Approximate values from a learned model for real and hypothetical materials (not first-principles results).

Ca23Hf4GeO32 (No. 8), point defect Ge_Hf by ML-r²SCAN with HSE06 band edges (remark: further charges may be stable) → (0/−) level relative to the valence band maximum 3.3 eV
Al4Sb3As (No. 215), point defect Sb_i by ML-r²SCAN+rVV10 with HSE06 band edges (remark: further charges may be stable) → (0/−) level relative to the valence band maximum 1.0 eV
Ga4SbAsP2 (No. 7), point defect O_Sb by ML-HSE06 (remark: further charges may be stable) → (0/−) level relative to the valence band maximum 0.7 eV
In3AlP4 (No. 215), point defect Mg_In by ML-r²SCAN with HSE06 band edges (remark: further charges may be stable) → (0/−) level relative to the valence band maximum 0.1 eV
BaSc2O4 (No. 88), point defect Ti_i by ML-r²SCAN with HSE06 band edges (remark: further charges may be stable) → (0/−) level relative to the valence band maximum 4.7 eV
KBaInTe2 (No. 160), point defect N_Te by ML-HSE06 (remark: further charges may be stable) → (0/−) level relative to the valence band maximum 0.7 eV
Sr3Ti2O7 (No. 139), substitutional vanadium on the Ti site by ML-HSE06 (remark: further charges may be stable) → (0/−) level relative to the valence band maximum 2.6 eV
BaSrSc4Si6O20 (No. 2), point defect N_O by ML-HSE06 (remark: further charges may be stable) → (0/−) level relative to the valence band maximum 2.5 eV
CuSn2O5 (No. 63), point defect V_Sn by ML-HSE06 (remark: further charges may be stable) → (0/−) level relative to the valence band maximum 1.3 eV
cubic ZnTe, point defect Cu_Zn by ML-r²SCAN+rVV10 with HSE06 band edges (remark: further charges may be stable) → (0/−) level relative to the valence band maximum 0.3 eV
MgGeAs2 (No. 122), point defect C_As by ML-HSE06 (remark: further charges may be stable) → (0/−) level relative to the valence band maximum 0.0 eV
Al5As3S3 (Pmm2), S vacancy by ML-HSE06 (remark: further charges may be stable) → (0/−) level relative to the valence band maximum 1.8 eV
MgGeAsP (No. 24), point defect V_P by ML-DD-RSH-CAM (remark: further charges may be stable) → (0/−) level relative to the valence band maximum 1.0 eV
LaOF (No. 129), point defect V_O by ML-HSE06 (remark: further charges may be stable) → (0/−) level relative to the valence band maximum 5.7 eV
CaSO4 (No. 63), point defect N_O by ML-r²SCAN with HSE06 band edges (remark: further charges may be stable) → (0/−) level relative to the valence band maximum 3.1 eV
GeP2 (No. 55), point defect C_P by ML-HSE06 (remark: further charges may be stable) → (0/−) level relative to the valence band maximum 0.7 eV
WMoTe2Se2 (P-6m2), Re on W's site by ML-DD-RSH-CAM (remark: further charges may be stable) → (0/−) level relative to the valence band maximum 1.2 eV
Ge3N4 (P63/m), Al on Ge's site by ML-DD-RSH-CAM (remark: further charges may be stable) → (0/−) level relative to the valence band maximum 1.3 eV
CaP2O6 (No. 9), point defect K_Ca by ML-HSE06 (remark: further charges may be stable) → (0/−) level relative to the valence band maximum 0.8 eV
Cu2ZnSiTeS3 (No. 8), point defect Sr_Zn by ML-DD-RSH-CAM (remark: further charges may be stable) → (0/−) level relative to the valence band maximum 2.1 eV
cotunnite SrF2, point defect V_F by ML-DD-RSH-CAM (remark: further charges may be stable) → (0/−) level relative to the valence band maximum 9.3 eV
Sr(OH)Br (No. 62), point defect V_H by ML-HSE06 (remark: further charges may be stable) → (0/−) level relative to the valence band maximum 2.1 eV
Ca4Ga6O13 (No. 217), point defect F_O by ML-r²SCAN with HSE06 band edges (remark: further charges may be stable) → (0/−) level relative to the valence band maximum 4.2 eV
K2Sn(BO3)2 (R-3m), Zn on K's site by ML-r²SCAN with HSE06 band edges (remark: further charges may be stable) → (0/−) level relative to the valence band maximum 4.0 eV
Zn3W2O9 (No. 11), point defect La_Zn by ML-HSE06 (remark: further charges may be stable) → (0/−) level relative to the valence band maximum 4.5 eV
In4AsP3 (No. 215), point defect C_P by ML-r²SCAN+rVV10 with HSE06 band edges (remark: further charges may be stable) → (0/−) level relative to the valence band maximum 0.0 eV
antifluorite K2Te, point defect N_Te by ML-r²SCAN+rVV10 with HSE06 band edges (remark: further charges may be stable) → (0/−) level relative to the valence band maximum 2.7 eV
CuHg2InS4 (No. 31), point defect Li_Hg by ML-r²SCAN with HSE06 band edges (remark: further charges may be stable) → (0/−) level relative to the valence band maximum 0.0 eV
KCaIBr2 (No. 63), point defect V_Br by ML-r²SCAN+rVV10 with HSE06 band edges (remark: further charges may be stable) → (0/−) level relative to the valence band maximum 4.4 eV
LaY3S6 (No. 11), point defect S_Y by ML-r²SCAN+rVV10 with HSE06 band edges (remark: further charges may be stable) → (0/−) level relative to the valence band maximum 0.9 eV
WSe2 (No. 194), point defect H_i by ML-r²SCAN+rVV10 with HSE06 band edges (remark: further charges may be stable) → (0/−) level relative to the valence band maximum 1.4 eV
KScMo2O8 (No. 164), point defect O_i by ML-HSE06 (remark: further charges may be stable) → (0/−) level relative to the valence band maximum 3.4 eV